Properties predicted by machine learning for known or invented materials:

Calculations on BaF₂(110) on Ti₃Se₄(10-10) with ML-r2SCAN+rVV10 (remark: this method failed a lab check) yield a work of interfacial separation of 0.92 J m⁻².

With ML-r2SCAN+rVV10, we obtain for TiRu(100) on Cu(100), coincidence cell 2 (remark: this method failed a lab check) a work of interfacial separation of 3.78 J m⁻².

Calculations on SiC(100) [F-43m] on ZnSe₂(100) with ML-r2SCAN+rVV10 (remark: this method failed a lab check) yield a work of interfacial separation of 2.90 J m⁻².

With ML-r2SCAN+rVV10, we obtain for Fm-3m LaN(100) on F-43m ScNiBi(100) (remark: this method failed a lab check) a work of interfacial separation of 1.44 J m⁻².

With ML-r2SCAN+rVV10, we obtain for Cr(111) on Hf₅Te₄(110) (remark: this method failed a lab check) a work of interfacial separation of 2.07 J m⁻².

With ML-r2SCAN+rVV10, we obtain for Lu₂Ti₂O₇(110) on SrHfO₃(001), coincidence cell 3 (remark: this method failed a lab check) a work of interfacial separation of 1.44 J m⁻².

Calculations on Zn(0001) on V₃Sn(100) with ML-r2SCAN+rVV10 (remark: this method failed a lab check) yield a work of interfacial separation of 2.52 J m⁻².

Calculations on P4/mmm TaRu(101) on P42/mnm SnO2(100) with ML-r2SCAN+rVV10 (remark: this method failed a lab check) yield a work of interfacial separation of 3.95 J m⁻².

Calculations on TaB₂(10-12) on V₂GaC(0001) with ML-r2SCAN+rVV10 (remark: this method failed a lab check) yield a work of interfacial separation of 5.06 J m⁻².

Calculations on BaO(100) on BaSnO₃(110), coincidence cell 2 with ML-r2SCAN+rVV10 (remark: this method failed a lab check) yield a work of interfacial separation of 0.61 J m⁻².

With ML-r2SCAN+rVV10, we obtain for F-43m CuBr(110) on I4/mmm CaO2(001) (remark: this method failed a lab check) a work of interfacial separation of 0.25 J m⁻².

Calculations on SrP(10-10) on RbHoS₂(10-14) with ML-r2SCAN+rVV10 (remark: this method failed a lab check) yield a work of interfacial separation of 0.79 J m⁻².

With ML-r2SCAN+rVV10, we obtain for P4/mmm NbRu(110) on P-3m1 HfTe2(0001) (remark: this method failed a lab check) a work of interfacial separation of 1.49 J m⁻².

With ML-r2SCAN+rVV10, we obtain for CuAu(001) on Ag₂O(100) (remark: this method failed a lab check) a work of interfacial separation of 3.01 J m⁻².

Calculations on P4/nmm PrSF(001) on Fm-3m MgO(100) with ML-r2SCAN+rVV10 (remark: this method failed a lab check) yield a work of interfacial separation of 0.38 J m⁻².

Calculations on WSi₂(001) on HgS(110) [F-43m] with ML-r2SCAN+rVV10 (remark: this method failed a lab check) yield a work of interfacial separation of 1.63 J m⁻².